Machine-learning estimates, not calculations

ML-predicted DFT-HSE06 gives the Cl–As complex (Cl$_\text{C}$–As$_\text{C}$) in 4H-SiC [P6$_{3}$mc] (remark: shallow levels aren't counted) an E(+/2+) - E$_{VBM}$ of 2.3 eV.
ML-estimated DFT-HSE06 gives the Sn–Ga complex (Sn$_\text{Si}$–Ga$_\text{O}$) in alpha-quartz SiO$_{2}$ [P3$_{2}$21] a binding energy of the complex (positive = bound) for Ga$_\text{O}$ (q = +2) + Sn$_\text{Si}$ (q = 0) -> (Ga$_\text{O}$–Sn$_\text{Si}$) (q = +2) of 2.12 eV.
ML-estimated DFT-HSE06 gives In on Zr's site next to Mg on Zr's site in monoclinic ZrO2 [P21/c] a binding energy of the complex (positive = bound) for In$_\text{Zr}$ (q = +1) + Mg$_\text{Zr}$ (q = +1) -> (In$_\text{Zr}$–Mg$_\text{Zr}$) (q = +2) of 0.65 eV.
surrogate DFT-r2SCAN predicts that interstitial Si diffusion in rutile SnO$_{2}$ (doubly positive) has a migration barrier of 1.12 eV.
ML-DFT-HSE06 predicts that the vacancy–Re complex (V$_\text{O}$–Re$_\text{Hf}$) in m-HfO$_{2}$ has a binding energy of the complex (positive = bound) for Re$_\text{Hf}$ (q = -2) + V$_\text{O}$ (q = -1) -> (Re$_\text{Hf}$–V$_\text{O}$) (q = -3) of 1.67 eV.
ML-DFT-HSE06 predicts that the H–Ni complex (H$_\text{i}$–Ni$_\text{Al}$) in wurtzite AlN has a binding energy of the complex (positive = bound) for neutral defects of 4.17 eV.
surrogate DFT-r2SCAN gives interstitial vanadium diffusion in zircon-type HfSiO$_{4}$ (singly positive) a migration barrier of 0.92 eV.
surrogate DFT-HSE06 gives the Te–Na complex (Te$_\text{Si}$–Na$_\text{Si}$) in diamond cubic Si [Fd$\bar{3}$m] (remark: shallow levels aren't counted) an acceptor ionization energy (-/0) of 1.07 eV.